Surrogate-model predictions (not simulated directly):

ML-r2SCAN+rVV10 run on bcc K (110) deposited on TiO2 (100) [P42/mnm], coincidence cell 3 (remark: this method failed a lab check) finished: work of separation W_sep = 1.02 J/m^2